Neural-network predictions for possibly hypothetical materials (not first-principles results)

| compound | method | remark | dens. [g/cm³] |
|---|---|---|---|
| melt-quenched amorphous Zn0.81Zr0.19O1.19 | ML-r2SCAN+rVV10 | a learned potential made the glass | 5.52 |
| amorphous In72La15W13 oxide | ML-r2SCAN+rVV10 | a learned potential made the glass | 6.87 |
| melt-quenched amorphous Ge5S47Si12Te36 | ML-r2SCAN+rVV10 | a learned potential made the glass | 3.65 |
| amorphous Te49Mg35Ti16 oxynitride with 32% N | ML-r2SCAN+rVV10 | a learned potential made the glass | 4.71 |
| melt-quenched amorphous S16Se46Te12Zr26 | ML-r2SCAN+rVV10 | a learned potential made the glass | 4.82 |
| melt-quenched amorphous Al0.43Ge0.42B0.15O1.71 | ML-r2SCAN+rVV10 | a learned potential made the glass | 3.49 |
| melt-quenched amorphous Zr0.77Hf0.15Al0.08O1.96 | ML-r2SCAN+rVV10 | a learned potential made the glass | 6.00 |
| amorphous Fe72B21Zr7 | ML-DFT (r2SCAN) | a learned potential made the glass | 7.25 |